Surrogate-model predictions

estimated r²SCAN+rVV10 gives CoAl (110) on an anatase-type TiO2 (101) substrate (remark: this method failed a lab check: a work of adhesion's change between two substrates) a work of separation W_sep of 1.11 J m⁻².
estimated r²SCAN+rVV10 predicts that Fm-3m KF(100) on R-3m RbNdS2(10-14) has a work of separation W_sep of 0.4 J m⁻².
estimated r²SCAN+rVV10 gives P63/mmc Ti2AlC(0001) on Fm-3m NaCl(100) (remark: this method failed a lab check: work of separation) a work of separation W_sep of 0.6 J m⁻².
estimated r²SCAN+rVV10 gives a bcc W (111)/Zr5Ge3 (0001) stack a work of separation W_sep of 5.1 J m⁻².
estimated r²SCAN+rVV10 gives a TaO2 (100)/Ti (0001) stack a work of separation W_sep of 4.01 J m⁻².
estimated r²SCAN+rVV10 gives I4/mcm Fe2B(101) on R-3m Ba3Nb2O8(01-12) (remark: this method failed a lab check: work of separation) a work of separation W_sep of 0.72 J m⁻².
estimated r²SCAN+rVV10 predicts that a Bi2GeO5 (110)/NaCl (100) stack has a work of separation W_sep of 0.24 J m⁻².
estimated r²SCAN+rVV10 gives a BaHI (001)/Cu2ZnGeS4 (001) stack a work of separation W_sep of 0.24 J m⁻².
estimated r²SCAN+rVV10 gives P42/mnm MoO2(100) on P6/mmm CoSn(20-21) a work of separation W_sep of 1.63 J m⁻².
estimated r²SCAN+rVV10 gives a Na (110)/ScGe (111) stack a work of separation W_sep of 0.86 J m⁻².
estimated r²SCAN+rVV10 predicts that Nb (110) on a LaAlO3 (11−20) substrate (remark: this method failed a lab check: a work of adhesion's change between two substrates) has a work of separation W_sep of 1.96 J m⁻².
estimated r²SCAN+rVV10 gives a Nb3Te (100)/CaWO4 (001) stack (remark: this method failed a lab check: work of separation) a work of separation W_sep of 1.71 J m⁻².